Estimates from a network trained on simulations for real and hypothetical materials

cubic ZnS(111)A covered by cubic Nb3Ge(111), fit 2 by ML-r²SCAN+rVV10 with HSE06 band edges (remark: this method failed a lab check) => n-type SBH 1.26 eV
Fm-3m TiN(100) on Cm B4C(010) by ML-r²SCAN+rVV10 with HSE06 band edges (remark: this method failed a lab check) => n-type SBH 2.39 eV
hexagonal AlN(11-20) covered by hexagonal V2AlC(0001) by ML-r²SCAN+rVV10 with HSE06 band edges (remark: this method failed a lab check) => n-type SBH 2.28 eV
Cmcm NiB(010) on P21/c Ca3WO6(010) by ML-r²SCAN+rVV10 with HSE06 band edges (remark: this method failed a lab check) => n-type SBH 1.09 eV
trigonal BaMg2Bi2(0001) covered by monoclinic Nb2Se(001) by ML-r²SCAN+rVV10 with HSE06 band edges (remark: this method failed a lab check) => n-type SBH 0.60 eV
I4/mmm VNi3(001) on R-3 TiNb3O6(10-11) by ML-r²SCAN+rVV10 with HSE06 band edges (remark: this method failed a lab check) => n-type SBH 0.51 eV
Fm-3m Au(110) on I4/mmm Pr2O2Te(103), fit 2 by ML-r²SCAN+rVV10 with HSE06 band edges (remark: this method failed a lab check; 4f levels left out) => n-type SBH 1.41 eV
hexagonal PbI2(0001) [4H polytype] covered by cubic Ir(111) by ML-r²SCAN+rVV10 with HSE06 band edges (remark: this method failed a lab check) => n-type SBH 0.13 eV